{"formula": "K₂SnS₂", "sg": "P2₁/c", "xc": "ML-DFT-HSE06", "electronic contribution to the dielectric constant": 4.3}